Surrogate-model predictions

1. rhombohedral RbHoS₂(0001) with a hexagonal MnTe(0001) overlayer: surrogate r2SCAN+rVV10 work of separation 0.32 J/m²
2. Fm-3m Ni(111) on Pnnm CaBr2(110): surrogate r2SCAN+rVV10 (remark: this method failed a lab check: work of separation) work of separation 0.55 J/m²
3. Pm-3m ThTe(110) on Ia-3 Y2O3(110): surrogate r2SCAN+rVV10 (remark: this method failed a lab check: work of separation) work of separation 1.92 J/m²
4. tetragonal HgCdTe₂(100) [zincblende (110)] with a cubic Ge(110) overlayer: surrogate r2SCAN+rVV10 work of separation 1.02 J/m²
5. perovskite LaRhO₃(110) with a hexagonal SrAg₅(112̄1) overlayer: surrogate r2SCAN+rVV10 (remark: this method failed a lab check: work of separation) work of separation 1.98 J/m²
6. hexagonal Re(0001) with a hexagonal Zr(101̄0) overlayer: surrogate r2SCAN+rVV10 work of separation 4.6 J/m²
7. orthorhombic Ca₂Si(011) with a rhombohedral ZnTiO₃(101̄4) overlayer: surrogate r2SCAN+rVV10 work of separation 1.78 J/m²
8. Pd(001)–ZnAl₂O₄(001) (spinel structure) interface: surrogate r2SCAN+rVV10 (remark: this method failed a lab check: a work of adhesion's change between two substrates) work of separation 1.2 J/m²
9. cubic GeTe(111) with a cubic CdSe(111)A overlayer: surrogate r2SCAN+rVV10 work of separation 0.63 J/m²
10. Ni(001)–SiO₂(100) (rutile structure) interface: surrogate r2SCAN+rVV10 (remark: this method failed a lab check: a work of adhesion's change between two substrates) work of separation 0.75 J/m²
11. cubic PbS(100) with an orthorhombic LiC(101) overlayer: surrogate r2SCAN+rVV10 work of separation 0.38 J/m²
12. Pm-3m TbHg(100) on I-4 ZnGa2S4(100): surrogate r2SCAN+rVV10 (remark: this method failed a lab check: work of separation) work of separation 2.83 J/m²
13. fcc Pd(111) with a monoclinic Ni₃Sn₄(001) overlayer: surrogate r2SCAN+rVV10 work of separation 3.34 J/m²
14. hexagonal NaO(101̄0) with a hexagonal Pd₂Si(101̄0) overlayer: surrogate r2SCAN+rVV10 (remark: this method failed a lab check: work of separation) work of separation 1.32 J/m²
15. M'-GdTaO₄(010) with a cubic Co₂MnSi(111) overlayer: surrogate r2SCAN+rVV10 (remark: this method failed a lab check: work of separation) work of separation 1.57 J/m²
16. Pm-3m NiAl(110) on Fm-3m K2SiF6(110): surrogate r2SCAN+rVV10 (remark: this method failed a lab check: work of separation) work of separation 0.35 J/m²
17. tetragonal WSi₂(001) with a monoclinic NbSb₂(201̄) overlayer: surrogate r2SCAN+rVV10 work of separation 1.77 J/m²
18. orthorhombic AlO₂H(100) with an orthorhombic BiInO₃(100) overlayer: surrogate r2SCAN+rVV10 work of separation 0.96 J/m²
19. hexagonal Hf(101̄0) with a hexagonal Ti₂AlC(0001) overlayer: surrogate r2SCAN+rVV10 work of separation 3.92 J/m²
20. pyrochlore La₂Zr₂O₇(110) with a hexagonal TaB₂(101̄1) overlayer: surrogate r2SCAN+rVV10 (remark: this method failed a lab check: work of separation) work of separation 0.78 J/m²
21. Fd-3m ZnAl2S4(110) on Fm-3m Li2S(110): surrogate r2SCAN+rVV10 work of separation 0.57 J/m²
22. Ruddlesden-Popper Ca₃Ti₂O₇(100) with a cubic TbHg(100) overlayer: surrogate r2SCAN+rVV10 (remark: this method failed a lab check: work of separation) work of separation 1.73 J/m²
23. tetragonal BaAl₂Te₄(100) with a hexagonal AuSn(101̄1) overlayer: surrogate r2SCAN+rVV10 (remark: this method failed a lab check: work of separation) work of separation 0.45 J/m²
24. hexagonal Tm(101̄0) with a tetragonal CuAl₂(101) overlayer: surrogate r2SCAN+rVV10 work of separation 2.93 J/m²
25. cubic SnF₃(100) with a cubic Xe(100) overlayer: surrogate r2SCAN+rVV10 work of separation 0.26 J/m²
26. orthorhombic BaH₂(001) with a tetragonal TaP(101) overlayer: surrogate r2SCAN+rVV10 (remark: this method failed a lab check: work of separation) work of separation 1.03 J/m²
27. P42/nmc Nb4O5(100) on Fddd Sc2Se3(001): surrogate r2SCAN+rVV10 (remark: this method failed a lab check: work of separation) work of separation 1.68 J/m²
28. perovskite Ti₃AlC(110) with a hexagonal SrPd₅(101̄0) overlayer: surrogate r2SCAN+rVV10 work of separation 5.45 J/m²
29. cubic SrN₂O₆(100) with a chalcopyrite CaGeN₂(001) overlayer: surrogate r2SCAN+rVV10 work of separation 1.21 J/m²
30. rhombohedral Ga₂O₃(0001) with a rhombohedral MgPdF₆(0001) overlayer: surrogate r2SCAN+rVV10 work of separation 1.02 J/m²
31. fcc Rh(111) with a tetragonal NbPd₃(001) overlayer: surrogate r2SCAN+rVV10 work of separation 5.42 J/m²
32. trirutile MgSb₂O₆(001) with a tetragonal HgCdTe₂(001) [zincblende (100)] overlayer: surrogate r2SCAN+rVV10 work of separation 0.57 J/m²